Machine-learning estimates, not calculations

Q: What does ML-estimated HSE06 give for the Cu_{i}-H_{i} complex in monoclinic gallium(III) oxide (remark: shallow levels aren't counted)?
A: The E_CBM - E(2+/0) is 0.58 eV.